Machine-learning estimates for real and hypothetical materials (not calculations)

Crystal	Space group	Theory	Electron DOS effective mass [m_0]
Rb2Ba4Na2SnB6O16	P3m1	ML-r2SCAN	2.06
Ta₂As₄O₁₁	P1̄	ML-r2SCAN	4.3
Ra₆B₄S₃O₉	C2/m	ML-r2SCAN	1.23
Se₂₄H₂₀N₂O₁₀	P1	ML-r2SCAN+rVV10	4.3
UCl12H12	P31c	ML-r2SCAN	16.1
Ca₂SeS	R32	ML-r2SCAN+rVV10	1.18
RbZnGaSe₃	Cmcm	ML-r2SCAN+rVV10	0.219
Ba₃O₂(VO₄)	Cmc2₁	ML-r2SCAN	7.0
K₂PbTh₂Mo₆O₂₄	P2₁2₁2₁	ML-r2SCAN	8.5
Sn2(SO4)3	R-3	ML-r2SCAN	5.1
CaMnHf₂Se₆	Ama2	ML-r2SCAN	1.28
CaV4O11	C2/m	ML-r2SCAN	4.6
C₂₇H₂₄SnN₂	P1	ML-r2SCAN+rVV10	6.6
RbNa2LaCl6	R3	ML-r2SCAN+U	45
C₈H₇N₃	P2₁/c	ML-r2SCAN+rVV10	6.3
NiSc₂S₄	C2/m	ML-HSE06	1.49
SrGa₂GeN₄	I4̄2m	ML-r2SCAN	0.216
SrCu₂TiS₄	C2/c	ML-r2SCAN	2.9
C13H15BrF4P2	Cc	ML-r2SCAN+rVV10	5.9
FrAs(PO₄)₂	C2/m	ML-r2SCAN	1.27
Cr₂OF₅	P1	ML-r2SCAN+U	8.9
Ba₂ZnO₃	Fddd	ML-r2SCAN	0.49
H₈Pd₂C₉S₃N₂	P1̄	ML-r2SCAN+rVV10	4.2
KScSi₂O₆	C2/c	ML-r2SCAN	8.3